Surrogate-model predictions

Crystal	Functional	Remark	Work of separation W$_{sep}$ [J/m2]
TiC(100) deposited on NiTe$_{2}$(0001)	estimated r2SCAN+rVV10	-	0.65
NiTe$_{2}$(0001) deposited on CuInS$_{2}$(110)	estimated r2SCAN+rVV10	this method failed a lab check: work of separation	0.43